Surrogate-model predictions

surrogate HSE06 predicts that a complex of C substituting for O and Na substituting for Hf in monoclinic hafnia (remark: shallow levels aren't counted) has a charge-state transition level (3+/5+) referenced to the VBM of 1.18 eV.
estimated HSE06 gives a complex of Re substituting for C and Se substituting for C in 4H-silicon carbide (remark: shallow levels aren't counted) a charge-state transition level (4+/5+) referenced to the VBM of 0.42 eV.